Surrogate-model predictions for materials that may not exist.

## Zr2Co3Ir intermetallic (R-3m), (0001) slab
ML-r2SCAN results
surface energy: 2.4 J/m²

## CeCo3C2O13 (Cmcm)
ML-HSE06 results
electronic permittivity: 5.1

## a-Se-Te-Ge-Sn (32 at.% Te, 17 at.% Ge and 13 at.% Sn, balance Se)
ML-r²SCAN+rVV10 results
remark: a learned potential made the glass
formation energy: -0.1 eV/atom

## C6H6N2O4S (P21), H self-interstitial (H_i)
ML-HSE06 results
remark: further charges may be stable
transition level above valence band (0/-1): 2.7 eV

## a-Si-H-C-O (30 at.% H, 12 at.% C and 4 at.% O, balance Si, 1.943 g/cm3)
ML-r2SCAN results
remark: a learned potential made the glass
static dielectric constant: 10

## ScNi2 on β-Ga2O3(-201)
ML-r2SCAN results
interface energy: -2.7 J/m²

## Sr3BeSe4 (P-43m), interstitial Se
ML-r²SCAN with HSE06 band edges results
remark: further charges may be stable
transition level above valence band (+1/0): 0.5 eV

## Mg4Ru5P2 (Pbam)
ML-r2SCAN results
plasma frequency: 3.1 eV

## TlBiS2 (thallium bismuth sulfide) (Fd-3m)
ML-HSE06 results
electronic permittivity: 13

## Cr (Im-3m), dilute Cu solute
ML-r2SCAN results
heat of solution from its element: 0.9 eV

## GdNbO4(110) with an AlAs(110) overlayer
ML-r²SCAN+rVV10 results
remark: this method failed a lab check
work of separation: 0.9 J/m²

## RaSiP2 (C2/c)
ML-HSE06 results
electronic permittivity: 7.6

## In0.3125Ga0.6875As0.25Sb0.75/In0.4375Al0.5625Sb on AlSb(001)
ML-HSE06 + SOC results
remark: this method failed a lab check
electron barrier from the first layer into the second: 0.9 eV

## Sr2CuSi3 (strontium copper silicide) (Fmmm), (012) slab
ML-r2SCAN results
work function: 3.3 eV

## In0.1875Al0.25Ga0.5625As0.375P0.625/In0.625Al0.375As on GaAs(001)
ML-HSE06 + SOC results
remark: this method failed a lab check
hole barrier from the first layer into the second: -0.4 eV

## amorphous As17Ge13Al8Se31S31
ML-r²SCAN+D3 results
remark: a learned potential made the glass
formation energy: -0.3 eV/atom